Task: estimate the ML-r2SCAN+rVV10 result for LiGaGeSe$_4$ (No. 82).
Answer: widest phonon gap 44 cm-1

Task: estimate the ML-r2SCAN+rVV10 result for In$_{16}$Po$_3$S$_{21}$ (No. 5).
Answer: widest phonon gap 25 cm-1

Q: What does ML-DFT-r2SCAN give for SrCa$_2$MoN$_4$ (No. 31)?
A: The widest phonon gap is 141 cm-1.

Task: estimate the ML-DFT-r2SCAN result for CuMnGaSe$_3$ (No. 8).
Answer: widest phonon gap 7 cm-1